Predictions of a model fitted to DFT for known or invented materials

We ran ML-r2SCAN on ScMnCoSi<sub>2</sub> in I-4m2 and found that its magnitude of the spin polarisation P at the Fermi energy is 18.4 %. We ran ML-r2SCAN+rVV10 with HSE06 band edges on the Sn<sub>As</sub> defect in SnAs<sub>4</sub>S<sub>8</sub> in F-43m (under the most favorable growth conditions for the defect) (remark: further charges may be stable) and found that its formation energy at the VBM for charge state +1 is -0.35 eV.